Neural-network predictions.

## cubic HfCoBi(100) slab in F4̄3m
an ML model of the study of adsorption in HSE06 (starting from r²SCAN's structures) results
adsorption energy of CO by HSE06: -2.41 eV

## hexagonal LaMn₃(101̄0) slab in P6₃/mmc
ML-BEEF-vdW, on RPBE's structures results
adsorption energy of H by BEEF-vdW: -0.52 eV